Learned estimates of DFT results for real and hypothetical materials (not calculations).

Crystal & Space group & Case & Theory & Remark & Result \\
\hline
Tc3La/HfO2 interface & - & - & ML-DFT-r2SCAN & a learned potential made the glass; this method failed a lab check & effective work function of the metal on the dielectric 3.40 eV \\
junction between In0.125Ga0.875As and Al0.1875Ga0.8125As0.9375Sb0.0625 grown on In0.625Ga0.375P(001) & - & - & ML-HSE06 with spin–orbit coupling & this method failed a lab check & valence band offset of In0.125Ga0.875As with respect to Al0.1875Ga0.8125As0.9375Sb0.0625 0.02 eV \\
HfRh/Si (111) Schottky junction, with Al segregation & - & - & ML-r2SCAN with HSE06 band edges & this method failed a lab check & ΦBn 0.52 eV \\
SrLa5Sn3 & P63/mcm & (0001) surface & ML-DFT-r2SCAN & - & surface formation energy 0.76 J/m^2 \\
SnNi2In2 & P4/nmm, no. 129 & - & ML-DFT-r2SCAN & - & formation energy -0.13 eV/atom \\
PdSn/AlN (10-10) Schottky junction & - & - & ML-DFT-r2SCAN & - & interfacial energy 2.32 J/m^2 \\
BiNiSe & P4mm, no. 99 & - & ML-DFT-r2SCAN & without LO-TO splitting & highest phonon wavenumber at q = 0 (without LO–TO splitting) 211 1/cm \\
R32 Ni3Se2(10-11) on Fd-3m Ge(100) & - & - & ML-r2SCAN+rVV10 with HSE06 band edges & this method failed a lab check & ΦBn 0.71 eV \\
monolayer Sb2Te3 in contact with TiTe2 & - & - & ML-r2SCAN+rVV10 with HSE06 band edges & this method failed a lab check & ΦBn 0.39 eV \\
Bi2RhSe4Br & C2/m & - & ML-r2SCAN+rVV10 & - & effective mass of a hole (m*h) 0.76 m₀ \\
Cs2Rb3AgTa2O8 & R3, no. 146 & - & ML-PBE0 & - & static relative permittivity 7.5 \\
junction between In0.1875Ga0.8125As0.3125Sb0.6875 and Al0.75Ga0.25As grown on InP(001) & - & - & ML-HSE06 with spin–orbit coupling & this method failed a lab check & valence band offset of In0.1875Ga0.8125As0.3125Sb0.6875 with respect to Al0.75Ga0.25As 0.94 eV \\
KCaSb & Pnma, no. 62 & - & ML-DFT-r2SCAN & - & effective mass of a hole (m*h) 3.06 m₀ \\
monolayer GaSe in contact with ZrN (100) & - & - & ML-r2SCAN+rVV10 & - & unrelaxed work of adhesion 1.21 J/m^2 \\
Tb2Tl2As3PSe12 & Cmc21, no. 36 & - & ML-r2SCAN+rVV10 & - & effective mass of a hole (m*h) 1.53 m₀ \\
Re (0001) on top of Li3PO4 (110) (lithiophosphate structure) & - & - & ML-r2SCAN+rVV10 with HSE06 band edges & - & ΦBn 4.48 eV \\
NaDyF4(1-10) & P1, no. 1 & - & ML-DFT-r2SCAN & - & surface formation energy 0.65 J/m^2 \\
Ta7B4C4(105) & Immm, no. 71 & - & ML-DFT-r2SCAN & - & Ead of S using r²SCAN -2.00 eV \\
Li2B12H12 & P21/c & - & ML-DFT-r2SCAN & - & effective mass of a hole (m*h) 7.8 m₀ \\
CoBe2 & Cmcm, no. 63 & - & ML-DFT-r2SCAN & - & modulus of rigidity 131 GPa \\
Hf2TaMoC4 & R-3m & - & ML-DFT-HSE06 & - & predicted electronic band gap 0.00 eV \\
monolayer α-In2Se3 (octahedral In down) on As(0001) & - & - & ML-r2SCAN+rVV10 & - & unrelaxed work of adhesion 0.29 J/m^2 \\
amorphous As84In16 oxide & - & - & ML-DFT-r2SCAN & a learned potential made the glass & low-frequency dielectric constant 9.3 \\
BaSrMn2O6 & P21/c, no. 14 & - & ML-PBE0 & - & formation energy -2.34 eV/atom \\